Surrogate-model predictions for known or invented materials (not simulated directly):

We ran ML-r²SCAN+rVV10 on I4/mmm In(101) on I41/a CaMoO4(101) (remark: this method failed a lab check) and found that its work of separation (WoS) is 0.42 J/m^2.

We ran ML-r²SCAN+rVV10 on F-43m ZnS(110) on Immm CsO(011) (remark: this method failed a lab check) and found that its work of separation (WoS) is 0.24 J/m^2.